Estimated by a model fitted to DFT

B-ended rhenium diboride-type ReB2(0001) with a V(110) overlayer
functional: surrogate r2SCAN+rVV10
remark: this method has passed no lab check, and failed one on pairs that react
reversible work per unit area to separate the interface into two free surfaces: 5.39 J m-2

Nb5Se4(110) [I4/m] deposited on IrGe(101) [Pnma]
functional: surrogate r2SCAN+rVV10
work per unit area to separate the interface into two free surfaces: 1.65 J m-2

FeB-type TiSi(110) with a Ba(110) overlayer
functional: surrogate r2SCAN+rVV10
remark: this method has passed no lab check, and failed one on pairs that react
reversible work per unit area to separate the interface into two free surfaces: 1.64 J m-2

rhenium diboride-type ReB2(10−10) with a Tl(0001) overlayer
functional: surrogate r2SCAN+rVV10
remark: this method has passed no lab check, and failed one on pairs that react
reversible work per unit area to separate the interface into two free surfaces: 2.08 J m-2

Nb3B2(100) [P4/mbm] deposited on NiSb(10-11) [P6_3/mmc]
functional: surrogate r2SCAN+rVV10
work per unit area to separate the interface into two free surfaces: 4.48 J m-2

CuSe2(010) [Pnnm] deposited on WN(10-12) [P-6m2]
functional: surrogate r2SCAN+rVV10
work per unit area to separate the interface into two free surfaces: 3.4 J m-2

Cmcm BaPd(010) on Pm-3m TiRe(110)
functional: surrogate r2SCAN+rVV10
work per unit area to separate the interface into two free surfaces: 1.98 J m-2

ZrSi2(021) [Cmcm] deposited on LaOF(101) [P4/nmm]
functional: surrogate r2SCAN+rVV10
remark: this method failed a lab check: work of separation
work per unit area to separate the interface into two free surfaces: 1.06 J m-2

Ag2F(01-11) [P-3m1] deposited on CaCrO4(100) [I4_1/amd]
functional: surrogate r2SCAN+rVV10
remark: this method failed a lab check: work of separation
work per unit area to separate the interface into two free surfaces: 0.89 J m-2

Cmc21 WP2(111) on R-3m RbHoS2(11-20)
functional: surrogate r2SCAN+rVV10
remark: this method failed a lab check: work of separation
work per unit area to separate the interface into two free surfaces: 1.07 J m-2

Ba3As2O8(0001) [R-3m] deposited on RuGe(100) [P2_13]
functional: surrogate r2SCAN+rVV10
work per unit area to separate the interface into two free surfaces: 0.65 J m-2

Pm-3m TbHg(111) on P63/mmc Zn(10-10)
functional: surrogate r2SCAN+rVV10
work per unit area to separate the interface into two free surfaces: 1.99 J m-2